formula  method  remark  result
amorphous Si19S46Te21Se14  ML-r²SCAN with HSE06's shift  a learned potential made the glass; this method failed a lab check  estimated Tauc gap 1.17 eV
PtO2(110) grown on Cu2O(110), coincidence cell 2  ML-r²SCAN+rVV10 with HSE06 band edges  -  valence offset (film less substrate) -0.27 eV